Estimated by a model fitted to DFT

When a WN(10-10)/KSmS2(10-14) junction is calculated with ML-r2SCAN+rVV10 (remark: this method failed a lab check: work of separation), the work of separation is 0.59 J/m².
We ran ML-r2SCAN+rVV10 on the Ga(010)/WO3(001) (monoclinic tungsten trioxide type) interface (remark: this method failed a lab check: a work of adhesion's change between two substrates) and found that its work of separation is 0.87 J/m².
We ran ML-r2SCAN+rVV10 on a CoGa3(111)/Li3As(0001) junction (remark: this method failed a lab check: work of separation) and found that its work of separation is 1.04 J/m².
When a CoSi2(110)/NdHg(111) junction is calculated with ML-r2SCAN+rVV10, the work of separation is 2.73 J/m².
We ran ML-r2SCAN+rVV10 on a Sn(110)/PtSb(10-10) junction and found that its work of separation is 1.17 J/m².
We ran ML-r2SCAN+rVV10 on Pmmn TaNi3(010) on Pm-3m ScPt(110) and found that its work of separation is 3.92 J/m².
When a Cs2TeBr6(100)/NaHoS2(10-14) junction is calculated with ML-r2SCAN+rVV10, the work of separation is 0.25 J/m².
When a monoclinic MoO2(010)/Ti3Al(10-10) junction is calculated with ML-r2SCAN+rVV10, the work of separation is 4.24 J/m².
We ran ML-r2SCAN+rVV10 on Fm-3m La(111) on Pbcm PbO(100) (remark: this method failed a lab check: work of separation) and found that its work of separation is 0.75 J/m².
When a PtAl(100)/Ta2C(0001) junction is calculated with ML-r2SCAN+rVV10, the work of separation is 4.16 J/m².
When a TbTe(100)/NaI(100) junction is calculated with ML-r2SCAN+rVV10 (remark: this method failed a lab check: work of separation), the work of separation is 0.6 J/m².
We ran ML-r2SCAN+rVV10 on a Cu(100)/NaHoS2(10-14) junction (remark: this method failed a lab check: work of separation) and found that its work of separation is 1.18 J/m².
When a Ru2B3(10-10)/HfH2(101) junction is calculated with ML-r2SCAN+rVV10, the work of separation is 3.79 J/m².
When a CrB(010)/SnO2(110) junction is calculated with ML-r2SCAN+rVV10 (remark: this method failed a lab check: work of separation), the work of separation is 2.48 J/m².
When a Ta6S(100)/Gd3GaO6(110) junction is calculated with ML-r2SCAN+rVV10 (remark: this method failed a lab check: work of separation), the work of separation is 2.03 J/m².
When a LaPt2(111)/rhombohedral Al2O3(0001) junction is calculated with ML-r2SCAN+rVV10 (remark: this method failed a lab check: work of separation), the work of separation is 2.59 J/m².
When a LaPt2(110)/cubic TaN(100) junction is calculated with ML-r2SCAN+rVV10, the work of separation is 2.15 J/m².
We ran ML-r2SCAN+rVV10 on a ZrS2(0001)/Cs2PtCl6(111) junction and found that its work of separation is 0.22 J/m².
We ran ML-r2SCAN+rVV10 on a TiB2(10-12)/SiO2(001) [I-42d] junction (remark: this method failed a lab check: work of separation) and found that its work of separation is 2.52 J/m².
We ran ML-r2SCAN+rVV10 on a ScF3(110)/Sb2S3(100) junction and found that its work of separation is 0.45 J/m².
We ran ML-r2SCAN+rVV10 on a Nb21S8(100)/Nb3B2(110) junction and found that its work of separation is 4.17 J/m².
When a Th(111)/Na(111) junction is calculated with ML-r2SCAN+rVV10, the work of separation is 0.8 J/m².
We ran ML-r2SCAN+rVV10 on a CrB(010)/NdHg(100) junction and found that its work of separation is 3.6 J/m².
When a Co2Si(101)/cubic CdS(111)B junction is calculated with ML-r2SCAN+rVV10 (remark: this method failed a lab check: work of separation), the work of separation is 1.93 J/m².
When a Rh2P(100)/CdTe(110) junction is calculated with ML-r2SCAN+rVV10 (remark: this method failed a lab check: work of separation), the work of separation is 2.36 J/m².
When a Zr(10-11)/Nb3Sn(111) junction is calculated with ML-r2SCAN+rVV10, the work of separation is 3.6 J/m².
We ran ML-r2SCAN+rVV10 on Fm-3m CsF(100) on F-43m SiC(110) and found that its work of separation is 0.82 J/m².
We ran ML-r2SCAN+rVV10 on Im-3m Nb(100) on I4/mmm Sr2ZnN2(001) (remark: this method failed a lab check: work of separation) and found that its work of separation is 2.27 J/m².
We ran ML-r2SCAN+rVV10 on a RhSi(110)/CsPbF3(100) junction (remark: this method failed a lab check: work of separation) and found that its work of separation is 0.67 J/m².
We ran ML-r2SCAN+rVV10 on a PdCoO2(01-15)/NaBr(100) junction (remark: this method failed a lab check: work of separation) and found that its work of separation is 0.69 J/m².
We ran ML-r2SCAN+rVV10 on Cmc21 MoP2(010) on P-31m CdAs2O6(10-10) (remark: this method failed a lab check: work of separation) and found that its work of separation is 2.03 J/m².
When a Th(100)/BaTe2(101) junction is calculated with ML-r2SCAN+rVV10 (remark: this method failed a lab check: work of separation), the work of separation is 2.35 J/m².